Properties predicted by machine learning for real and hypothetical materials (not first-principles results)

We ran ML-r²SCAN with HSE06's shift on Bi0.51Ge0.29Hf0.2Ox glass (remark: a learned potential made the glass; this method failed a lab check) and found that its predicted optical band gap (Tauc) is 3.77 eV.